Surrogate-model predictions

Q: What does estimated r²SCAN+rVV10 give for the TiAlN2 (110) [P4/mmm] [rock salt (100)]/TaN (11-20) [P-62m] interface?
A: The work of separation per unit area is 3.4 J m-2.

Q: What does estimated r²SCAN+rVV10 give for the Ni3B (010) [Pnma]/Co2MnSi (110) [Fm-3m] interface?
A: The work of separation per unit area is 4.4 J m-2.

Task: estimate the estimated r²SCAN+rVV10 result for the Tb (10-10) [P63/mmc]/Ti3SiC2 (0001) [P63/mmc] interface.
Answer: work of separation per unit area 3.6 J m-2

Q: What does estimated r²SCAN+rVV10 give for the Ca (100) [Fm-3m]/LiOH (001) [P4/nmm] interface (remark: this method failed a lab check: work of separation)?
A: The work of separation per unit area is 0.6 J m-2.

Q: What does estimated r²SCAN+rVV10 give for the CaAg (010) [Cmcm]/HfS2 (0001) [P-3m1] interface (remark: this method failed a lab check: work of separation)?
A: The work of separation per unit area is 1.3 J m-2.

Task: estimate the estimated r²SCAN+rVV10 result for the TiAl3 (001) [I4/mmm]/Sr2Sn (001) [Pnma] interface (remark: this method failed a lab check: work of separation).
Answer: work of separation per unit area 1.5 J m-2

Task: estimate the estimated r²SCAN+rVV10 result for P63/mmc Ru(0001) on P63/mmc BN(0001) (remark: this method failed a lab check: work of separation).
Answer: work of separation per unit area 0.4 J m-2

Q: What does estimated r²SCAN+rVV10 give for the MoB2 (01-12) [R-3m]/CrO2 (110) [P42/mnm] interface?
A: The work of separation per unit area is 2.6 J m-2.

Q: What does estimated r²SCAN+rVV10 give for the Rh (110) [Fm-3m]/Ni2Si (101) [Pnma] interface?
A: The work of separation per unit area is 4.6 J m-2.

Q: What does estimated r²SCAN+rVV10 give for the CdTe (110) [F-43m]/SnTe (100) [Fm-3m] interface?
A: The work of separation per unit area is 0.4 J m-2.

Task: estimate the estimated r²SCAN+rVV10 result for P-62m TaN(10-10) on R-3m MoB2(10-14).
Answer: work of separation per unit area 3.8 J m-2

Q: What does estimated r²SCAN+rVV10 give for the LiPb (10-11) [R-3m]/InGaN2 (100) [Pmc21] [wurtzite (11-20)] interface (remark: this method failed a lab check: work of separation)?
A: The work of separation per unit area is 1.9 J m-2.